1. K2NaMnF6 (No. 139): ML-r²SCAN+U fractional change in magnetic moment per fractional change in volume 0.05
2. Ca3In2P4 (No. 14): ML-r²SCAN shifted to the HSE06 gap n(0) 2.97
3. La2Rh4Y3Bi (No. 115): ML-r²SCAN ρλ along the most favorable axis 24.8 ×10⁻¹⁶ Ω m²
4. FeMo7S16 (No. 187): ML-r²SCAN fractional change in magnetic moment per fractional change in volume 0.33
5. Li2Ca3Si2 (No. 57): ML-r²SCAN + SOC spin splitting of the conduction band 0.0 meV
6. CaMg3Al2Si2 (P21/m): ML-r²SCAN lightness in the CIE L*a*b* color space 80.9
7. Li3In(LaO3)2 (No. 2): ML-r²SCAN predicted min. direct gap 4.21 eV
8. Ta11In4 (No. 10): ML-r²SCAN interband ε2 at 3 eV 18.1